Neural-network predictions

Task: estimate the ML-DFT (r2SCAN) result for PbTe5O11 in C2/c (at 300 K).
Answer: isochoric heat capacity 2.08 MJ/(m³ K)